ML estimates for known or invented materials (not simulated directly).

ML-r2SCAN run on glassy Ca42Zr13Pd35Ti10 (remark: a learned potential made the glass) finished: formation energy per atom (E_form) = -0.3 eV atom⁻¹
ML-r2SCAN+rVV10 run on 87SnO2–9.3SiO2–3.6Al2O3 glass (mol%) (remark: a learned potential made the glass) finished: formation energy per atom (E_form) = -1.9 eV atom⁻¹
ML-r2SCAN+rVV10 run on Ge22Sb7Se37Ti34 glass (remark: a learned potential made the glass) finished: formation energy per atom (E_form) = -0.6 eV atom⁻¹
ML-r2SCAN+rVV10 run on amorphous Hf57Si43 oxide (remark: a learned potential made the glass) finished: formation energy per atom (E_form) = -3.4 eV atom⁻¹